# ML estimates

amorphous P80Al20 oxynitride with 43% N by ML-r2SCAN+rVV10 (remark: a learned potential made the glass) => Young's modulus 122 GPa
1L PbI2 on a Re(0001) electrode by ML-r2SCAN+rVV10 with HSE06 band edges (remark: this method failed a lab check) => electron barrier -0.09 eV
monolayer GaTe on NiSi2(110) by ML-r2SCAN+rVV10 with HSE06 band edges (remark: this method failed a lab check) => electron barrier 0.86 eV
N3 P1 Zr1 in C2/c, at 300 K by ML-r2SCAN => isotopically pure lattice thermal conductivity 8.7 W/(m K)
Pb(111) on Si2N2O(010) (sinoite structure) by ML-r2SCAN+rVV10 with HSE06 band edges => electron barrier 4.26 eV
Al1 Cr1 S3(010) in Cmc2_1, from the bulk band edges by ML-HSE06 => ionization potential 7.10 eV
C1 Si1 Zr2(10-10) in P6_3/mmc by ML-RPBE => adsorption energy of H by RPBE -0.38 eV
Mo12 P7 in P-6, neutral molybdenum monovacancy, Mo-rich by ML-r2SCAN => defect formation energy 0.53 eV
Ga3 H11 Rb3 in P1 by ML-r2SCAN => mean electron mass 1.35 electron masses
As8 Cd1 Pb1 in P-1 by ML-r2SCAN+rVV10 => energy of formation -0.03 eV per atom
B1 Nb1 O4(110) in C222_1 by an ML model of the study of adsorption in HSE06+D4 (starting from r2SCAN's structures) => adsorption energy of NH3 by HSE06+D4 -1.32 eV
Cr1 Ge1 Sn1(001) in Cmcm by ML-RPBE => adsorption energy of O by RPBE 0.04 eV